Q: What does ML-r²SCAN give for a (101)-oriented tetragonal Ba8As5H surface (I-4) (from the bulk band edges)?
A: The E_vac − E_VBM is 3.0 eV.

Task: estimate the ML-RPBE result for a (310)-oriented cubic Ti2FeNi2 surface (I-43d).
Answer: energy of adsorption of OH (GGA-RPBE) -1.7 eV

Q: What does ML-r²SCAN+rVV10 with HSE06 band edges give for tetragonal Ba4As2O(001) contacted by fcc Au(110) (remark: this method failed a lab check)?
A: The n-SBH is 0.5 eV.

Task: estimate the ML-r²SCAN result for LaRh2 on a SiGe(001) substrate.
Answer: areal energy density of the interface -0.6 J/m2

Task: estimate the ML-GGA-PBEsol result for a (010)-oriented orthorhombic ordered Hf0.5ZrTi0.5VN surface (Pnma).
Answer: work function 3.5 eV

Task: estimate the ML-r²SCAN+rVV10 result for amorphous Si66N34 at 2.403 g/cm³ (remark: a learned potential made the glass).
Answer: E 147 GPa

Q: What does ML-r²SCAN give for LiCa2F5 (P42/nbc)?
A: The hole effective mass is 5 m_0.

Task: estimate the ML-GGA-PBEsol result for tetragonal ordered MgIn0.5Ga4.5 (P4/mmm).
Answer: electrical resistivity at 300 K 11 uOhm cm

Task: estimate the ML-r²SCAN result for the CrPt/HfO2 interface (remark: a learned potential made the glass).
Answer: unrelaxed work of separation 2.6 J/m2

Task: estimate the ML-r²SCAN result for monoclinic As2Ge2O7 (C2/m) (remark: without LO-TO splitting).
Answer: highest optical phonon frequency at Γ 988 cm-1

Q: What does ML-r²SCAN+rVV10 give for amorphous Sb81N8H11 at 2.191 g/cm³ (remark: a learned potential made the glass)?
A: The formation energy is 0.2 eV per atom.

Q: What does ML-HSE06 + spin-orbit coupling give for the interface of Al0.5Ga0.5As0.3125P0.6875 with Ga0.625In0.375P on a (001) GaAs substrate (remark: this method failed a lab check)?
A: The VBM of Al0.5Ga0.5As0.3125P0.6875 relative to In0.375Ga0.625P is 0.0 eV.

Task: estimate the ML-r²SCAN result for cubic HoGeGa3 (Pm-3m).
Answer: electrical resistivity at 300 K 27 uOhm cm

Task: estimate the ML-r²SCAN with HSE06 band edges result for an I_O center in orthorhombic ordered PbZr0.2Ti0.8O3 (Cmm2) (at the chemical potential limit most favorable to the defect) (remark: further charges may be stable).
Answer: defect formation enthalpy with the Fermi energy at midgap 2.8 eV

Q: What does ML-r²SCAN give for a (111)-oriented orthorhombic Y6GaSe4 surface (Cmcm)?
A: The work function is 3.0 eV.

Q: What does ML-r²SCAN give for Sn4As3 on an In2AsP(110) substrate?
A: The areal energy density of the interface is 0.5 J/m2.

Q: What does ML-r²SCAN with HSE06's shift give for 93SnO2·4.8Al2O3·2.1Ta2O5 glass (remark: a learned potential made the glass; this method failed a lab check)?
A: The estimated optical band gap E_g from the Tauc plot is 2.5 eV.

Q: What does ML-r²SCAN with hybrid band edges give for amorphous Pr0.9Hf0.1O1.55 on 4H-SiC (remark: a learned potential made the glass; this method failed a lab check; 4f levels left out)?
A: The CBM of Pr0.9Hf0.1O1.55 relative to 4H-SiC is -0.1 eV.

Q: What does ML-r²SCAN+rVV10 give for cubic TiRu(100) covered by half-Heusler YPtSb(100), coincidence cell 4 (remark: this method failed a lab check)?
A: The interface separation energy is 3.2 J/m2.

Task: estimate the ML-r²SCAN result for monoclinic Na5Cu3Ti4O12 (C2/m).
Answer: K_0 109 GPa

Task: estimate the ML-r²SCAN+rVV10 result for ZnSCl2 (C2) (at 300 K).
Answer: lattice contribution to thermal conductivity in the isotopically pure limit 0.9 W m-1 K-1

Q: What does ML-r²SCAN give for the Al3Pd/SiO2 interface (remark: a learned potential made the glass; this method failed a lab check)?
A: The gate electrode EWF is 4.0 eV.

Q: What does ML-r²SCAN+rVV10, quasi-harmonic to first order give for tetragonal P4Ir (P-4m2)?
A: The average linear CTE at 300 K (r2SCAN) is 6 10⁻⁶/K.

Task: estimate the ML-r²SCAN result for La2Mg3Ga3As (P-62m) (remark: without LO-TO splitting).
Answer: highest optical phonon frequency at Γ 269 cm-1

Task: estimate the ML-r²SCAN result for tetragonal Cu3AlPd2 (P-4m2).
Answer: estimated energy gap 0.0 eV

Task: estimate the ML-r²SCAN+U result for Li3Ta7V3Cu3O28 (R3).
Answer: m_e* 4 m_0

Q: What does ML-HSE give for triclinic SrZnAs2N2O12 (P1)?
A: The estimated energy gap is 4.9 eV.

Q: What does ML-r²SCAN give for ZnFeSi (P-3m1)?
A: The average linear thermal expansivity at T = 300 K is 13 10⁻⁶/K.

Task: estimate the ML-r²SCAN+rVV10 result for monoclinic Ca2Ni9Sb13Ru3Au4 (Cm).
Answer: plasma frequency 2.6 eV

Task: estimate the ML-HSE result for hexagonal Ba3Cr2WO9 (P63/mmc).
Answer: estimated energy gap 3.4 eV

Task: estimate the ML-r²SCAN result for rhombohedral La6Y3In2SbO18 (R-3).
Answer: low-frequency dielectric constant 26

Q: What does ML-r²SCAN+U give for Ba2CoTaO6 (C2/m)?
A: The hole effective mass is 4 m_0.